# A fitted model's guesses for known or invented materials

crystal & space group & theory & F_vib(50 K) [meV atom⁻¹] \\
\hline
iron(III) niobate & C2/m, #12 & ML-r2SCAN+U & 69.8 \\
Ba3 Gd4 O9 & R32, #155 & ML-r2SCAN meta-GGA & 43.5 \\
Au1 F5 Zn1 & C2/c, #15 & ML-r2SCAN+rVV10 & 48.6 \\
Ba1 O6 Pt1 Te1 & P312, #149 & ML-r2SCAN meta-GGA & 68.4 \\
Ca7 Pb2 Ra1 S10 & C2/m, #12 & ML-r2SCAN meta-GGA & 30.6 \\
Hf2 In1 N3 O1 & P63/mmc, #194 & ML-r2SCAN meta-GGA & 64.7 \\
Be1 Cs1 H3 & C2/m, #12 & ML-r2SCAN meta-GGA & 133.8 \\
C3 Ni1 Sc4 & P63/mmc, #194 & ML-r2SCAN meta-GGA & 59.7 \\
Gd2CuB8O16 & P21/c & ML-r2SCAN meta-GGA & 113.5 \\
C8H8F2N4Hg & Ccce, #68 & ML-r2SCAN+rVV10 & 192.0 \\
yttrium fluorosulfide & P4/nmm, #129 & ML-r2SCAN meta-GGA & 42.7 \\
ordered Hg0.125Cd0.875Te & F-43m, #216 & ML-r2SCAN+rVV10 & 15.7 \\
Ga4 Se3 & Pnnm, #58 & ML-r2SCAN+rVV10 & 24.8 \\
Ge1 Ti1 & P213, #198 & ML-r2SCAN meta-GGA & 35.6 \\
Ba2 Fe1 H1 O3 & Fddd, #70 & ML-r2SCAN+U & 64.5 \\
Al2 Ca1 Si2 & P-3m1, #164 & ML-r2SCAN meta-GGA & 45.8 \\
Ba3 N6 Si2 Sr2 & C2/c, #15 & ML-r2SCAN meta-GGA & 60.7 \\
Po4 Pt5 & Amm2, #38 & ML-r2SCAN meta-GGA & 15.6 \\
HfZr3P3 & P6/mmm & ML-r2SCAN meta-GGA & 40.5 \\
GaHf2(PO4)3 & P21 & ML-r2SCAN meta-GGA & 87.3 \\
ordered GeSe0.5S0.5 & P-4m2, #115 & ML-r2SCAN meta-GGA & 27.3 \\
Cs2 Cu3 F4 O12 Ta4 & P21/c, #14 & ML-r2SCAN meta-GGA & 59.1 \\
Ge1 La1 Sn2 & P4/mmm, #123 & ML-r2SCAN meta-GGA & 15.2 \\
Nb3VC4 & Cmmm & ML-r2SCAN meta-GGA & 73.5 \\
SrFeRhO6 & P312 & ML-r2SCAN+U & 67.3 \\
As1 Ba2 F2 P1 Zn2 & P4/nmm, #129 & ML-r2SCAN+rVV10 & 29.4 \\
Al2 Mg1 Se2 Te2 & P1, #1 & ML-r2SCAN+rVV10 & 33.7 \\
Al16 Pd7 Zr6 & P63/mmc, #194 & ML-r2SCAN meta-GGA & 40.7 \\
Fe1 O12 P4 Zn1 & C2/c, #15 & ML-r2SCAN+U & 96.7 \\
As1 K2 O4 Rb1 & I-42m, #121 & ML-r2SCAN meta-GGA & 51.8 \\
As2 Mn2 Sc1 & I4/mmm, #139 & ML-r2SCAN meta-GGA & 30.4 \\
ordered Mg0.5Zn0.5S & P-4m2, #115 & ML-r2SCAN meta-GGA & 42.5 \\